We used a machine-learned model to estimate what the named method would give for every value below; these are not calculations or measurements. Some random noise has been added.

The entry for an interstitial vanadium atom added to a monovacancy with three Bi substituted in its first shell in diamond cubic Si (Fd-3m) (remark: all defects neutral) records the ML-estimated hybrid DFT (HSE06) stepwise interstitial binding energy as about 1.49 eV.
Estimated interface segregation energy (referenced to the dopant inside the semiconductor, negative if the best interface site attracts it) for an extra chlorine atom between lattice sites at the buried interface of ZrGe-covered Ge(110) (remark: an idealized interface) (ML-estimated DFT (r2SCAN)): -3.2 eV.
[ML-estimated r²SCAN+rVV10] The relaxed separation work for the TiAl(101)/TaN-terminated Ta2N(11-21) (ε-Fe2N structure) junction incorporating 7.8e14 atoms/cm² of chromium (remark: this method has passed no lab check, and failed one on pairs that react) is 4.1 J m⁻².
Within ML-estimated hybrid DFT (HSE06), the total binding energy for a vacancy decorated with three Ge and one Mg on adjacent substitutional sites in Si (silicon) (remark: all defects neutral) comes to about 4.07 eV.
We consider zinc on the Si sublattice at the junction of PdGa5 and Si(100) (remark: an idealized interface), for which the ML-estimated DFT (r2SCAN) interfacial dopant segregation energy is about -2.2 eV.
